ML-HSE gives GdGaGe2O7 [Cmme] an ε<sub>∞</sub> of 3.5.
ML-r2SCAN+rVV10 with HSE06 band edges gives a Nb<sub>2</sub>CS<sub>2</sub> contact to 1L WSSe (Se side down) (remark: this method failed a lab check) an electron Schottky barrier of 2.0 eV.
ML-r²SCAN gives the Hg<sub>3</sub>Te<sub>4</sub>Tl<sub>2</sub>(100) surface [C2/c] a VBM depth below vacuum of 4.8 eV.
ML-r²SCAN predicts that Au<sub>4</sub>MgTi [P4/mmm] has a predicted E<sub>g</sub> of 0.0 eV.
ML-r²SCAN gives Mg3Cu2Tl2 [P-6m2] a shear modulus of 20 GPa.
ML-HSE predicts that B<sub>2</sub>O<sub>3</sub> [Cm] (remark: without LO-TO splitting) has a highest optical phonon frequency at Γ of 1570 cm^-1.
ML-r2SCAN+rVV10 with HSE06 band edges gives P on Ga's site in Ga4As3P [P-43m] (in the growth that favours it most) (remark: further charges may be stable) a defect formation enthalpy with the Fermi energy at midgap of 2.1 eV.
ML-r2SCAN+rVV10 gives Br<sub>7</sub>CsSr<sub>3</sub> [C2/m] a hole mass of 4 m0.
ML-r2SCAN with HSE06 band edges gives a germanium-on-zirconium substitution (Ge<sub>Zr</sub>) in O<sub>2</sub>Zr [Pbcn] (in the growth limit that most favours this defect) (remark: further charges may be stable) a defect formation enthalpy with the Fermi energy at midgap of 1.3 eV.
ML-r²SCAN gives CuMn2Se2S2 [F-43m] a predicted E<sub>g</sub> of 0.0 eV.
ML-r²SCAN predicts that Ag<sub>2</sub>CuF<sub>6</sub>Sr [P2<sub>1</sub>/c] has an electron band mass of 18 m0.
ML-r²SCAN gives O<sub>6</sub>RbVW [C2/m] a bulk elastic modulus of 55 GPa.
ML-r²SCAN gives Ag<sub>4</sub>GaRh<sub>3</sub>S<sub>8</sub> [R-3m] a predicted E<sub>g</sub> of 0.7 eV.
ML-RPBE gives the (001) surface of IrCu47Ge6 [P1] a RPBE E<sub>ad</sub>(CH<sub>3</sub>) of 1.1 eV.
ML-r2SCAN with hybrid band edges predicts that the interface between a-Ho<sub>0.6</sub>Si<sub>0.4</sub>O<sub>1.7</sub> and Si (remark: a learned potential made the glass; this method failed a lab check; 4f levels left out) has a CBO (Ho<sub>0.6</sub>Si<sub>0.4</sub>O<sub>1.7</sub> relative to Si) of 2.1 eV.
an ML model of a learned potential predicts that amorphous Se-Ge-S (27 at.% Ge and 12 at.% S, balance Se) has a mass density of 3.6 g cm⁻³.